Estimated by a model fitted to DFT

Task: estimate the ML-estimated r2SCAN+rVV10 result for Pm-3m AuZn(110) on Ama2 Sr2SnS4(010) (remark: this method failed a lab check: work of separation).
Answer: work of separation per unit area 0.65 J m⁻²

Q: What does ML-estimated r2SCAN+rVV10 give for Cd(0001) bonded to NiSi2(110) (fluorite type) (remark: this method has passed no lab check, and failed one on pairs that react)?
A: The interface separation energy is 1.26 J m⁻².

Q: What does ML-estimated r2SCAN+rVV10 give for cubic SrO(100) with a cubic Lu2Ti2O7(100) overlayer?
A: The work of separation per unit area is 1.4 J m⁻².

Task: estimate the ML-estimated r2SCAN+rVV10 result for P21/c Pd7Se2(001) on R-3m NaYS2(10-14) (remark: this method failed a lab check: work of separation).
Answer: work of separation per unit area 1.26 J m⁻²

Q: What does ML-estimated r2SCAN+rVV10 give for hexagonal SrPd5(10-10) with a rhombohedral Pt2Te3(0001) overlayer?
A: The work of separation per unit area is 1.72 J m⁻².

Task: estimate the ML-estimated r2SCAN+rVV10 result for P4/nmm LaSF(001) on P4/nmm SrHCl(001).
Answer: work of separation per unit area 0.92 J m⁻²

Q: What does ML-estimated r2SCAN+rVV10 give for Pnma MgB4(100) on I41/a CaZnF4(112)?
A: The work of separation per unit area is 1.03 J m⁻².

Task: estimate the ML-estimated r2SCAN+rVV10 result for Fm-3m ErSb(100) on Pm-3m BaMoO3(100).
Answer: work of separation per unit area 1.5 J m⁻²

Q: What does ML-estimated r2SCAN+rVV10 give for cubic ZrN(100) with an orthorhombic ScGe2(021) overlayer?
A: The work of separation per unit area is 1.85 J m⁻².

Task: estimate the ML-estimated r2SCAN+rVV10 result for SiO2(110) [I-42d] with an orthorhombic NaAlF4(010) overlayer.
Answer: work of separation per unit area 0.89 J m⁻²

Task: estimate the ML-estimated r2SCAN+rVV10 result for hexagonal NiSb(10-11) with a NaCl-type TbAs(100) overlayer.
Answer: work of separation per unit area 1.79 J m⁻²

Task: estimate the ML-estimated r2SCAN+rVV10 result for orthorhombic CaSO4(100) with a cubic V3Sn(111) overlayer (remark: this method failed a lab check: work of separation).
Answer: work of separation per unit area 1.01 J m⁻²